Surrogate-model predictions

La (111)/V-terminated V2AlC (0001) (211 MAX type) by surrogate r²SCAN+rVV10 (remark: this method has passed no lab check, and failed one on pairs that react) => work of separation 2.99 J/m²
fcc Al (110) deposited on D03 LaMg3 (110) by surrogate r²SCAN+rVV10 => work of separation 1.9 J/m²